Machine-learning estimates for possibly hypothetical materials (not simulated directly)

When AgTlS2 (R-3m) is calculated with ML-r2SCAN meta-GGA, the electron mass (along c) is 0.31 m_e.

When Al7PN4O7 (Pmmn) is calculated with ML-r2SCAN meta-GGA, the electron mass (along c) is 0.50 m_e.

When Ba3SiS5 (I4/mcm) is calculated with ML-r²SCAN+rVV10, the electron mass (along c) is 0.75 m_e.

When Rb3NbO3S (C2/m) is calculated with ML-r2SCAN meta-GGA, the electron mass (along c) is 0.69 m_e.

We ran ML-r²SCAN+U on LaZnFeSi3S6O28 (P-1) and found that its electron mass (along c) is 36 m_e.

When Ho3CuSiS7 (P63) is calculated with ML-r2SCAN meta-GGA, the electron mass (along c) is 0.64 m_e.

We ran ML-r2SCAN meta-GGA on SrAu2O4 (I41/a) and found that its electron mass (along c) is 3.2 m_e.

We ran ML-r²SCAN+U on Ac2HfPdO6 (C2/m) and found that its electron mass (along c) is 0.89 m_e.

When K2Li5B7O14 (Ama2) is calculated with ML-r2SCAN meta-GGA, the electron mass (along c) is 0.65 m_e.

When ZnGeWO6 (R3c) is calculated with ML-r2SCAN meta-GGA, the electron mass (along c) is 1.08 m_e.

When I2H5N2F (Cmc21) is calculated with ML-r²SCAN+rVV10, the electron mass (along c) is 0.73 m_e.

We ran ML-r2SCAN meta-GGA on K3La2Ce4Tl3O18 (P-3m1) and found that its electron mass (along c) is 13.4 m_e.

When CsAg2TaSe4 (Ama2) is calculated with ML-r²SCAN+rVV10, the electron mass (along c) is 1.79 m_e.

We ran ML-r2SCAN meta-GGA on BaNpO4 (Cmmm) and found that its electron mass (along c) is 2.29 m_e.

When Mg2Zn4In3Cu3Se12 (P-1) is calculated with ML-r2SCAN meta-GGA, the electron mass (along c) is 0.131 m_e.

When Al4SnSe7 (Pmn21) is calculated with ML-r²SCAN+rVV10, the electron mass (along c) is 1.01 m_e.

We ran ML-r²SCAN+rVV10 on Fr3K8RbAl4Cl24 (P-4m2) and found that its electron mass (along c) is 0.52 m_e.

We ran ML-r²SCAN+rVV10 on K4Rb3Cr2Au3S12 (R32) and found that its electron mass (along c) is 4.0 m_e.

We ran ML-r²SCAN+U on Ac2CdMnO6 (C2/m) and found that its electron mass (along c) is 0.93 m_e.

When RbNaCdP2O7 (Pmc21) is calculated with ML-r2SCAN meta-GGA, the electron mass (along c) is 0.55 m_e.

When AcCrTlO6 (P312) is calculated with ML-r²SCAN+U, the electron mass (along c) is 3.1 m_e.

When Bi3WO6(BO3) (P63) is calculated with ML-r2SCAN meta-GGA, the electron mass (along c) is 0.92 m_e.

When KAuSe (Cmcm) is calculated with ML-r²SCAN+rVV10, the electron mass (along c) is 0.36 m_e.

When FrKI2 (R-3m) is calculated with ML-r²SCAN+rVV10, the electron mass (along c) is 0.35 m_e.

When TlSrYCl6 (P-31c) is calculated with ML-r²SCAN+rVV10, the electron mass (along c) is 1.68 m_e.

When MnNbF6 (R-3) is calculated with ML-r²SCAN+U, the electron mass (along c) is 17.1 m_e.

We ran ML-r2SCAN meta-GGA on LiZnSmF6 (P-31c) and found that its electron mass (along c) is 0.65 m_e.

When BiBr3 (bismuth bromide) (Pnma) is calculated with ML-r²SCAN+rVV10, the electron mass (along c) is 2.64 m_e.

We ran ML-r2SCAN meta-GGA on Tm2SeO6 (P321) and found that its electron mass (along c) is 0.72 m_e.

When SrCr4CuO14 (P41) is calculated with ML-r2SCAN meta-GGA, the electron mass (along c) is 16.4 m_e.

We ran ML-r2SCAN meta-GGA on KHClF (Ima2) and found that its electron mass (along c) is 0.52 m_e.

When KAg2IrCl6 (R-3) is calculated with ML-r²SCAN+rVV10, the electron mass (along c) is 7.4 m_e.